CdS(111)A (F-43m) deposited on Sb2Te2Se(0001) (R-3m), fit 2; ML-r²SCAN+rVV10 with HSE06 band edges; barrier height for holes going from CdS to Sb2Te2Se: -0.6 eV